Estimates for ideal, clean interfaces

crystal, functional, remark, result
face-centered cubic Au(110) with a tetragonal Sn(100) overlayer, estimated r2SCAN+rVV10, -, interface separation energy 1.9 J m-2
Pt3Sn(111) on Ta2C(01−11) (anti-CdI2 structure), estimated r2SCAN+rVV10, "this method has passed no lab check, and failed one on pairs that react", work of interfacial separation per unit area 3.7 J m-2
Cmcm SrSn(010) on P4bm Ba2TiSi2O8(100), estimated r2SCAN+rVV10, this method failed a lab check: work of separation, interface separation energy 0.8 J m-2
P6/mmm YCu5(10-10) on P63/mmc Ti(0001), estimated r2SCAN+rVV10, -, interface separation energy 3.6 J m-2
P63/mmc Ru(0001) on P212121 KAs(001), estimated r2SCAN+rVV10, this method failed a lab check: work of separation, interface separation energy 0.9 J m-2
P63/mmc MnSb(10-11) on Fm-3m PtIn2(111), estimated r2SCAN+rVV10, -, interface separation energy 1.5 J m-2
NiAl(110)/NbSi₂(11−21), estimated r2SCAN+rVV10, "this method has passed no lab check, and failed one on pairs that react", work of interfacial separation per unit area 3.1 J m-2
Ce(001)/InTaO₄(−111), estimated r2SCAN+rVV10, this method failed a lab check: a work of adhesion's change between two substrates, work of interfacial separation per unit area 2.9 J m-2